formula  space group  method  bulk modulus K [GPa]
TbNi4Au  F-43m  ML-r²SCAN  162